Surrogate-model predictions

Task: estimate the ML-r²SCAN+rVV10 result for WSi₂ (001) (I4/mmm) on a PtCoO₂ (011̄2) (R3̄m) substrate.
Answer: work of separation W_sep 3 J m⁻²

Q: What does ML-r²SCAN+rVV10 give for ZrO₂ (111) (Fm3̄m) on a SrIn₂P₂ (0001) (P6₃/mmc) substrate?
A: The work of separation W_sep is 0.9 J m⁻².

Q: What does ML-r²SCAN+rVV10 give for PdCoO₂ (0001) (R3̄m) on a MgAl₂C₂ (0001) (P3̄m1) substrate (remark: this method failed a lab check: work of separation)?
A: The work of separation W_sep is 3.9 J m⁻².

Q: What does ML-r²SCAN+rVV10 give for I4/mmm Th2N2Te(101) on R-3m NaYS2(0001)?
A: The work of separation W_sep is 1.3 J m⁻².

Q: What does ML-r²SCAN+rVV10 give for VTc (110) (Pm3̄m) on a KBr (100) (Fm3̄m) substrate (remark: this method failed a lab check: work of separation)?
A: The work of separation W_sep is 0.5 J m⁻².

Q: What does ML-r²SCAN+rVV10 give for Pt (111) (Fm3̄m) on an InSe (0001) (R3m) substrate (remark: this method failed a lab check: work of separation)?
A: The work of separation W_sep is 0.9 J m⁻².

Task: estimate the ML-r²SCAN+rVV10 result for YSi₂ (001) (I4₁/amd) on an Al₂O₃ (100) (C2/m) substrate (remark: this method failed a lab check: work of separation).
Answer: work of separation W_sep 0.4 J m⁻²

Q: What does ML-r²SCAN+rVV10 give for Hf₃Te₂ (001) (I4/mmm) on a KI (100) (Fm3̄m) substrate (remark: this method failed a lab check: work of separation)?
A: The work of separation W_sep is 0.2 J m⁻².

Q: What does ML-r²SCAN+rVV10 give for ZrTe₃ (001) (P2₁/m) on a BaZnF₄ (010) (Cmc2₁) substrate (remark: this method failed a lab check: work of separation)?
A: The work of separation W_sep is 0.2 J m⁻².

Q: What does ML-r²SCAN+rVV10 give for CuS₂ (110) (Pa3̄) on a HfGe₂ (021) (Cmcm) substrate?
A: The work of separation W_sep is 1.4 J m⁻².

Task: estimate the ML-r²SCAN+rVV10 result for Co (101̄0) (P6₃/mmc) on a Co₂MnGe (100) (Fm3̄m) substrate.
Answer: work of separation W_sep 4.7 J m⁻²

Task: estimate the ML-r²SCAN+rVV10 result for Yb (100) (Fm3̄m) on an YbIn (100) (Pm3̄m) substrate.
Answer: work of separation W_sep 2.4 J m⁻²